calcium yttrium bismuth sulfide (CaYBiS₄) (space group No. 10) was studied in ML-GW (G0W0@r²SCAN), where its predicted energy band gap equals 2.64 eV.
amorphous Sb₄₈Se₄₇Te₅ was studied in ML-r²SCAN+rVV10 (remark: a learned potential made the glass), where its elastic modulus equals 20.7 GPa.
Within ML-r²SCAN+rVV10 with HSE06 band edges, the rhombohedral ZnGeO₃(0001)/monoclinic Te₂O₅(100) interface is found to have a hole barrier from ZnGeO₃ into Te₂O₅ of 1.37 eV.
Within ML-r²SCAN+rVV10 with HSE06 band edges, the cubic LiBr(100)/ferroelectric orthorhombic HfO₂(100) interface, coincidence cell 2 is found to have a hole barrier from LiBr into HfO₂ of 1.17 eV.
Within ML-DFT-r2SCAN, the interface between NbLu and a-Al₂O₃ (remark: a learned potential made the glass; this method failed a lab check) is found to have an effective work function of 3.43 eV.
Within ML-DFT-r2SCAN, intermetallic Sr₂IrGa₆ (space group No. 164) is found to have a predicted energy band gap of 0.00 eV.
Within ML-DFT-r2SCAN, amorphous 82SiO₂–18ZrO₂ (mol%) (remark: a learned potential made the glass) is found to have a formation energy E_f of -3.01 eV atom⁻¹.
Within ML-r²SCAN with HSE06's shift, amorphous Ge₃S₈₀Te₁₇ (remark: a learned potential made the glass; this method failed a lab check) is found to have a predicted optical band gap Eg from the Tauc plot of 1.43 eV.
the interface between Ru₃Cd and a-Al₂O₃, with 2 interfacial O atoms per nm² was studied in ML-DFT-r2SCAN (remark: a learned potential made the glass; this method failed a lab check), where its effective work function equals 4.60 eV.
I4/mmm WSi2(110) on Pm-3m Ba3SnO(110) was studied in ML-r²SCAN+rVV10 (remark: this method failed a lab check), where its ideal work of separation equals 1.16 J/m².
a (10-12)-oriented Ca₃Mg₆Zr₆InBi₈ surface (space group No. 164) was studied in ML-DFT-r2SCAN, where its E_vac − EF equals 3.59 eV.
Within ML-DFT-r2SCAN, the (2 0 -3) surface plane of vanadium yttrium scandium oxide (VY₈Sc₇O₂₄) (space group No. 2) is found to have an IP of 3.88 eV.